A fitted model's guesses for known or invented materials:

When a Na interstitial defect in kesterite Cu2ZnGeTe4 (under the most favorable growth conditions for the defect) is calculated with ML-r²SCAN+rVV10 with HSE06 band edges (remark: further charges may be stable), the formation energy (E_F = E_g/2) is 1.23 eV.